Within ML-r²SCAN + spin-orbit coupling, Tl₂PtICl₃ (Amm2) is found to have a valence-band spin splitting of 0.02 meV.